Formula & Functional & Remark & Electron barrier [eV] \\
\hline
MgCN$_{2}$(01$\bar{1}$2) (R$\bar{3}$m) covered by HfTe$_{2}$(0001) (P$\bar{3}$m1) & ML-r²SCAN+rVV10 with HSE06 band edges & this method failed a lab check & 3.9 \\
P6/mmm BaAg5(11-21) on Fm-3m K2Te(111) & ML-r²SCAN+rVV10 with HSE06 band edges & this method failed a lab check & 0.5 \\
Bi$_{2}$TeO$_{6}$(110) (Cmce) covered by NdS(100) (Fm$\bar{3}$m) & ML-r²SCAN+rVV10 with HSE06 band edges & this method failed a lab check; 4f levels left out & 0.0 \\
tetragonal Nb5Te4(110)/hexagonal BaNiO3(10-10) interface & ML-r²SCAN+rVV10 with HSE06 band edges & this method failed a lab check & 0.7 \\
Si$_{3}$Ge(110) (P$\bar{4}$m2) [diamond structure (100)] covered by YSi(010) (Cmcm), coincidence cell 3 & ML-r²SCAN+rVV10 with HSE06 band edges & this method failed a lab check & 0.6 \\
P4/mmm TiAl(110) on F-43m BAs(110) & ML-r²SCAN+rVV10 with HSE06 band edges & this method failed a lab check & 1.2 \\
Li$_{2}$AgSb(110) (F$\bar{4}$3m) covered by YSi$_{2}$(10$\bar{1}$0) (P6/mmm) & ML-r²SCAN+rVV10 with HSE06 band edges & this method failed a lab check & 0.9 \\
I4/mmm ZrH2(101) on Fm-3m Na2O(111) & ML-r²SCAN+rVV10 with HSE06 band edges & this method failed a lab check & 1.5 \\